# Approximate values from a learned model for real and hypothetical materials (not simulated directly)

Crystal, Symmetry, Functional, Estimated Eg [eV]
Ca₃SbBr₃, Pm3̄m, ML-DFT-HSE06, 2.3
TiSb₃₁O₄₈, P1, ML-DFT-HSE06, 1.7
Y₂GeSi₂Se₃, R3m, ML-DFT-HSE06, 0.1
Tl₂MgP₂S₆, P2₁/c, ML-DD-r²SCANH, 3.6